Surrogate-model predictions

| crystal | theory | remark | ideal work of separation [J/m^2] |
|---|---|---|---|
| tetragonal ZrH2(101)/orthorhombic Nb3B4(101) stack | ML-r²SCAN+rVV10 | - | 3.22 |
| tetragonal IrO2(110)/trigonal SrMg2As2(0001) stack | ML-r²SCAN+rVV10 | this method failed a lab check: work of separation | 1.97 |
| cubic HoMg(110)/cubic ZrIr3(100) stack | ML-r²SCAN+rVV10 | - | 4.42 |
| cubic Mo3Ga(100)/cubic TiW(100) [bcc (100)] stack | ML-r²SCAN+rVV10 | - | 4.7 |
| cubic NbN(100)/orthorhombic BiInO3(110) stack | ML-r²SCAN+rVV10 | this method failed a lab check: work of separation | 1.45 |
| orthorhombic ScGe(010)/tetragonal V8N(110) stack | ML-r²SCAN+rVV10 | - | 2.94 |
| orthorhombic NdScO3(001)/orthorhombic FeAs2(001) stack | ML-r²SCAN+rVV10 | - | 1.62 |
| Imm2 Cu2GeTe3(121) on I4/mmm Bi2O2Te(112) | ML-r²SCAN+rVV10 | this method failed a lab check: work of separation | 0.59 |
| cubic Cs2TeCl6(110)/cubic K3AuO(110) stack | ML-r²SCAN+rVV10 | - | 0.3 |
| Sc(0001) on HfSiO4(101) (zircon structure) | ML-r²SCAN+rVV10 | this method failed a lab check: a work of adhesion's change between two substrates | 2.04 |
| TaN(10-10) (P-6m2)/cubic HoTl(100) stack | ML-r²SCAN+rVV10 | - | 3.03 |
| tetragonal MoO2(100)/rhombohedral MnTiO3(01-12) stack | ML-r²SCAN+rVV10 | this method failed a lab check: work of separation | 2.01 |
| hexagonal Zn(10-10)/orthorhombic MoGe2(001) stack | ML-r²SCAN+rVV10 | - | 2.72 |
| cubic LuMg(100)/cubic PbSe(100) stack | ML-r²SCAN+rVV10 | this method failed a lab check: work of separation | 2.51 |
| MgF2(101)–La(111) interface | ML-r²SCAN+rVV10 | this method failed a lab check: a work of adhesion's change between two substrates | 0.73 |
| cubic Pt(111)/hexagonal WC(11-20) stack | ML-r²SCAN+rVV10 | - | 5.27 |
| cubic SrMg(100)/hexagonal SrP(10-10) stack | ML-r²SCAN+rVV10 | this method failed a lab check: work of separation | 1.27 |
| cubic Au(111)/tetragonal Ba2PbO4(001) stack | ML-r²SCAN+rVV10 | this method failed a lab check: work of separation | 0.77 |
| tetragonal YSi2(001)/cubic Li(110) stack | ML-r²SCAN+rVV10 | - | 2.1 |
| tetragonal In(110)/tetragonal KAlF4(001) stack | ML-r²SCAN+rVV10 | this method failed a lab check: work of separation | 0.17 |
| cubic Nb3Sn(111)/cubic Ba3SnO(111) stack | ML-r²SCAN+rVV10 | - | 2.04 |
| P63/mmc K3P(10-10) on P-3m1 SnSe2(0001) | ML-r²SCAN+rVV10 | - | 0.65 |
| cubic CdTe(110)/cubic Mg2Si(110) stack | ML-r²SCAN+rVV10 | - | 1.3 |
| Fm-3m Pb(100) on I41/amd TiO2(101) | ML-r²SCAN+rVV10 | this method failed a lab check: work of separation | 0.43 |